Within ML-DFT (r2SCAN), a neutral sulfur-site vacancy in AgS<sub>2</sub> (Cc) (S-rich chemical potentials) is found to have a ΔE<sub>f</sub> of 0.31 eV.
Within ML-hybrid DFT (HSE06), calcium-site lithium in Ca<sub>3</sub>Cu<sub>2</sub>Zn<sub>2</sub>As<sub>4</sub> (P-3m1) (remark: further charges may be stable) is found to have a (0/1-) level relative to the valence band maximum of 0.02 eV.
a stack of two Sb<sub>2</sub>OS<sub>2</sub> monolayers was studied in ML-r2SCAN+rVV10 (remark: this method failed a lab check), where its separation energy per unit area equals 0.345 J/m².
Pnma Sn2S3(001) on P6222 TaGe2(0001) was studied in ML-r2SCAN+rVV10 (remark: this method failed a lab check), where its work of separation per unit area equals 1.08 J/m².
OsZn<sub>5</sub> (Immm) was studied in ML-DFT (r2SCAN), where its resistivity ρ at 300 K equals 25.1 μΩ-cm.
Within ML-hybrid DFT (HSE06), Ca<sub>3</sub>AuI<sub>5</sub> (P-3m1) is found to have a predicted energy band gap of 2.36 eV.
amorphous Ge–As–Se (19 at.% Ge, 10 at.% As and 71 at.% Se) was studied in ML-r2SCAN+D3 (remark: a learned potential made the glass), where its predicted band gap (tail states excluded) equals 1.79 eV.
Within ML-r2SCAN+rVV10 with HSE06 band edges, monolayer BiOBr in contact with graphite (remark: this method failed a lab check) is found to have an n-type Schottky barrier of -0.17 eV.
Within ML-DFT (r2SCAN), Zr<sub>6</sub>Pd<sub>7</sub>In<sub>16</sub> (Fm-3m) is found to have a resistivity ρ at 300 K of 79 μΩ-cm.
C<sub>10</sub>H<sub>20</sub>MgO<sub>12</sub> (P-1) was studied in ML-r2SCAN+rVV10, where its hole effective mass equals 8.4 m₀.
Within ML-HSE06 on a learned potential's paths, O migration by the vacancy mechanism in Sr3YRhO6 (R-3c) (charge: -2, path: the easiest) is found to have a diffusion energy barrier of 0.94 eV.
Within ML-r2SCAN+D3, amorphous Ge–As–Te (27 at.% Ge, 19 at.% As and 54 at.% Te) (remark: a learned potential made the glass) is found to have a formation energy per atom (ΔE<sub>f</sub>) of 0.08 eV atom⁻¹.
Sc<sub>5</sub>TiN<sub>5</sub> (C2/m) was studied in ML-DFT (r2SCAN), where its resistivity ρ at 300 K equals 27.4 μΩ-cm.
Li dissolved in Rh at 850 K was studied in ML-DFT (r2SCAN), where its ΔG<sub>seg</sub> at grain boundaries equals -0.26 eV.
Within ML-r2SCAN with HSE06 band edges, RhSb on a ZnO (000-1) substrate (remark: this method failed a lab check) is found to have an n-type Schottky barrier of 0.70 eV.
Cs2TlInO4 (I-4) was studied in ML-DFT (r2SCAN), where its high-frequency dielectric constant ε<sub>∞</sub> (r2SCAN) equals 4.03.
monolayer ZrS<sub>3</sub> in contact with TiS<sub>2</sub> was studied in ML-r2SCAN+rVV10, where its unrelaxed interfacial cleavage energy equals 0.27 J/m².
Within ML-DFT (r2SCAN), Ti<sub>4</sub>YGa<sub>3</sub>(114) (I4/mmm) is found to have a γ<sub>surf</sub> of 1.54 J/m².
The (10-1) facet of molybdenum trioxide (MoO<sub>3</sub>) (P2<sub>1</sub>/m) was studied in ML-DFT (r2SCAN), where its IP equals 8.67 eV.
Within ML-hybrid DFT (HSE06), aluminum-site magnesium in ScAlTeO<sub>6</sub> (P-31c) (remark: further charges may be stable) is found to have a (0/1-) level relative to the valence band maximum of 0.72 eV.
LaGa<sub>3</sub>Pd<sub>4</sub>Au (P4/mmm) was studied in ML-DFT (r2SCAN), where its Drude plasma energy ħΩ_p equals 5.02 eV.
Zirconium vacancy hopping in PbZr<sub>2</sub>O<sub>6</sub> (P-31m) (ion charge: 1, path: the easiest) was studied in ML-HSE06 on a learned potential's paths, where its diffusion energy barrier equals 2.60 eV.
Within ML-r2SCAN+rVV10, BaHF<sub>3</sub> (Pnma) is found to have a predicted energy band gap of 7.71 eV.
Within ML-DFT (r2SCAN), Sc<sub>7</sub>PO<sub>12</sub>(11-1) (C2/c) is found to have an IP of 5.04 eV.
amorphous TaYSrO<sub>x</sub> (Ta:Y:Sr = 56:33:11) was studied in ML-r2SCAN+rVV10 (remark: a learned potential made the glass), where its formation energy per atom (E<sub>form</sub>) equals -3.37 eV atom⁻¹.
HfBr<sub>2</sub>F (Immm) was studied in ML-r2SCAN+U+rVV10, where its hole effective mass equals 1.33 m₀.
Rb<sub>3</sub>InO<sub>2</sub>F<sub>2</sub>(121) (Immm) was studied in ML-r2SCAN+rVV10, where its IP equals 3.12 eV.
TiC (100) deposited on NbO (110) was studied in ML-r2SCAN+rVV10 (remark: this method failed a lab check), where its work of separation per unit area equals 2.65 J/m².
Within ML-DFT (r2SCAN), Y2P2O7 (P21/c) is found to have an ε<sub>∞</sub> of 3.18.
Within ML-DFT (r2SCAN), Ho<sub>2</sub>Pd<sub>2</sub>Ca (P4/mbm) is found to have a resistivity ρ at 300 K of 45.3 μΩ-cm.
Within ML-DFT (r2SCAN), Ca<sub>3</sub>Ti<sub>9</sub>Zn<sub>3</sub>Ag<sub>32</sub>Au(11-20) (R3m) is found to have a γ<sub>surf</sub> of 1.19 J/m².
Au3Mn on amorphous ZrO2 was studied in ML-DFT (r2SCAN) (remark: a learned potential made the glass), where its work of separation with slabs frozen at the interface geometry equals 0.80 J/m².